Surrogate-model predictions

compound  space group  case  method  result
rhombohedral perovskite LaAlO3  -  complex formed by vanadium at an interstitial site and a Sr-for-La substitution  estimated hybrid DFT (HSE06)  binding energy (positive if they attract) (Sr_La(-1) + vanadium_i(+4) → Sr_La–vanadium_i(+3)) 0.94 eV
HfSiO4  I41/amd  In_Si substitutional defect paired with F on the O sublattice at nearest-neighbour distance  ML-predicted HSE06  complex binding energy for total charge +1 0.84 eV
HfZrO4  Pc  B on Zr's site next to In on Hf's site, an ordered alloy  ML-estimated HSE06  binding energy (positive if they attract) (Fermi level at the host's own trapped hole's level) 0.88 eV
wurtzite GaN  -  Ca on Ga's site next to Ge on Ga's site  ML-estimated HSE06  Fermi-level-dependent binding energy at the conduction band's bottom 0.56 eV